These notes report only estimates from a machine-learned model of what the named methods would give, not calculations or measurements. Some random noise has been added.

With ML-predicted HSE06, the pairing energy (> 0 is attractive) for neutral pair from neutral constituents for In on Si's site next to interstitial Cr in zinc-blende SiGe (F-43m, an ordered alloy) is about 1.2 eV.
Based on ML-predicted HSE06, the capture energy (drop in energy on adding one neutral interstitial to the neutral cluster) for the defect in germanium (Ge) made by adding the Ni_i defect to a dopant-vacancy complex of composition Bi2V is estimated at 1.7 eV.
At the ML-predicted r²SCAN level, the relaxed work of adhesion for W(110) on Mo-terminated Mo2B(001) with 0.33 ML of manganese between them (remark: not checked against measurements) is 4.7 J/m².
Note on boron at an interstitial site at the boundary between Si(110) and a film of W (remark: an idealized interface): solute segregation energy (energy with the dopant at its preferred interface site less that with it in the semiconductor) with ML-predicted r²SCAN is -3.8 eV.
